ML-r²SCAN gives crystalline TaNbC₂ in contact with amorphous HfSiO₄ (remark: a learned potential made the glass) an unrelaxed work of separation of 1.18 J m⁻².

ML-r²SCAN predicts that crystalline Au₃Ta in contact with amorphous ZrO₂, with 7 O/nm² at the interface (remark: a learned potential made the glass) has an unrelaxed work of separation of 3.65 J m⁻².

ML-r²SCAN predicts that OsAu on amorphous HfO2 (remark: a learned potential made the glass) has an unrelaxed work of separation of 0.64 J m⁻².

ML-r²SCAN gives IrSr on amorphous Al2O3 with 2 O/nm² between them (remark: a learned potential made the glass) an unrelaxed work of separation of 2.18 J m⁻².